Approximate values: calculated results with some random noise added.

For C on N's site next to Li on Al's site in wurtzite AlN (P63mc) (remark: C_N–Li_Al can rearrange into a lower defect), the metastable donor level (+1/0) below Ec at the approximate HSE level of theory is 3.5 eV.
Within the approximate HSE approximation, the binding energy for neutral defects (positive if bound) for Be on In's site next to P on In's site in zinc-blende InP (F-43m) takes the value about 1.6 eV.
The entry for migration of the F interstitial in 4H-SiC (P63mc, #186, q = +1) records the approximate HSE 2D migration barrier in the (0 0 1) plane as about 2.5 eV.
Estimated ΔE (interstitial in Si0.5Ge0.5 interior minus main interface site) for an interstitial O atom at the Si0.5Ge0.5-on-Si(110) interface (sheet concentration of 1.19×10¹⁴ atoms/cm²) (remark: the alloy is an ordered stand-in) (approximate r²SCAN): -0.04 eV.
Result for SnS2 on BiTeBr (remark: this method failed a lab check: barrier for holes), approximate r2SCAN+rVV10 with HSE06 band edges level, band offset VBM(BiTeBr) − VBM(SnS2): 0.53 eV.
